Estimated by a model fitted to DFT

estimated r2SCAN+rVV10 gives AuCu3-type TmIn3(100) grown on β′-TaRu(111) a work of separation of 3.5 J/m². estimated r2SCAN+rVV10 predicts that fcc Pd(100) grown on tetragonal Cu2S(101) (remark: this method failed a lab check: work of separation) has a work of separation of 2.3 J/m². estimated r2SCAN+rVV10 predicts that tetragonal AgLaOS(001) grown on orthorhombic PbBi2S4(001) has a work of separation of 1 J/m². estimated r2SCAN+rVV10 gives D022 NbGa3(001) grown on monoclinic Pd7Se2(10-1) a work of separation of 3.2 J/m². estimated r2SCAN+rVV10 gives tetragonal ZrS(001) grown on cubic V3Si(100) a work of separation of 2.2 J/m². estimated r2SCAN+rVV10 predicts that orthorhombic CoGe2(201) grown on cubic LaPt2(110) has a work of separation of 2.7 J/m². estimated r2SCAN+rVV10 predicts that antifluorite Li2O(111) grown on PbFCl-type NdSF(001) has a work of separation of 0.4 J/m². estimated r2SCAN+rVV10 predicts that cubic ScAl3(100) grown on hexagonal AgCoO2(0001) (remark: this method failed a lab check: work of separation) has a work of separation of 2.6 J/m². estimated r2SCAN+rVV10 gives rock-salt LiI(100) grown on orthorhombic KNbO3(100) a work of separation of 0.3 J/m². estimated r2SCAN+rVV10 predicts that tetragonal NbPd3(101) grown on tetragonal CuInSe2(103) (remark: this method failed a lab check: work of separation) has a work of separation of 2.7 J/m². estimated r2SCAN+rVV10 gives Pd(111) in contact with AlPO4(10−12) (remark: this method failed a lab check: a work of adhesion's change between two substrates) a work of separation of 0.6 J/m². estimated r2SCAN+rVV10 gives fcc Al(110) grown on CsCl-type PrHg(110) a work of separation of 2 J/m². estimated r2SCAN+rVV10 predicts that η′-Cu6Sn5(100) grown on cubic TiCoSb(110) (remark: this method failed a lab check: work of separation) has a work of separation of 2.2 J/m². estimated r2SCAN+rVV10 predicts that cubic Sc3InN(110) grown on cubic DyH2(111) has a work of separation of 1.4 J/m². estimated r2SCAN+rVV10 predicts that orthorhombic Ag3Sn(100) grown on rhombohedral MnTiO3(0001) (remark: this method failed a lab check: work of separation) has a work of separation of 0.9 J/m². estimated r2SCAN+rVV10 predicts that orthorhombic YF3(010) grown on pyrochlore La2Zr2O7(110) has a work of separation of 0.7 J/m². estimated r2SCAN+rVV10 predicts that tetragonal ZrS(001) grown on orthorhombic AgCuS(010) (remark: this method failed a lab check: work of separation) has a work of separation of 0.8 J/m². estimated r2SCAN+rVV10 gives P6/mmm NbB2(10-11) on Fm-3m Ni(110) a work of separation of 3.6 J/m². estimated r2SCAN+rVV10 gives Rh(001) in contact with α-silicon nitride-type Si3N4(0001) (remark: this method failed its lab check) a work of separation of 2.6 J/m². estimated r2SCAN+rVV10 gives D0a TaNi3(010) grown on B2 TiRe(110) a work of separation of 5.2 J/m². estimated r2SCAN+rVV10 gives hexagonal Ru(10-10) grown on cubic SrF2(111) (remark: this method failed a lab check: work of separation) a work of separation of 0.7 J/m². estimated r2SCAN+rVV10 gives I-42d CuInTe2(110) on Fm-3m GeTe(100) a work of separation of 0.5 J/m². estimated r2SCAN+rVV10 predicts that cubic La(111) grown on tetragonal TiSb2(110) has a work of separation of 2.3 J/m². estimated r2SCAN+rVV10 predicts that bcc Ta(100) grown on orthorhombic RuSb2(101) (remark: this method failed a lab check: work of separation) has a work of separation of 3.5 J/m². estimated r2SCAN+rVV10 gives monoclinic TaAs2(20-1) grown on NiAs-type RhTe(10-10) a work of separation of 1 J/m². estimated r2SCAN+rVV10 predicts that Imma BaAg2(011) on Pm-3m TmIn3(110) has a work of separation of 1.4 J/m². estimated r2SCAN+rVV10 gives cubic LaH2(110) grown on rhombohedral PdCoO2(01-12) a work of separation of 2.1 J/m². estimated r2SCAN+rVV10 predicts that perovskite Ti3AlC(111) grown on CsCl-type LiTl(111) has a work of separation of 2.2 J/m². estimated r2SCAN+rVV10 gives P63/mmc Ho(10-11) on P-3m1 CaMg2N2(0001) (remark: this method failed a lab check: work of separation) a work of separation of 1.5 J/m². estimated r2SCAN+rVV10 gives zinc-blende ZnTe(100) grown on pyrite-type RuSe2(100) a work of separation of 1 J/m². estimated r2SCAN+rVV10 predicts that antiperovskite Ti3InN(100) grown on tetragonal MoSi2(001) has a work of separation of 3.3 J/m². estimated r2SCAN+rVV10 predicts that hexagonal WN(10-10) grown on cubic TiIr3(100) has a work of separation of 3.4 J/m².